Estimates from a network trained on simulations for real and hypothetical materials (not first-principles results):

Within ML-r²SCAN+U, Ca8Cr8F48GaIn7 (space group Cmce) is found to have a first moment of the normalized phonon density of states of 245 cm^-1.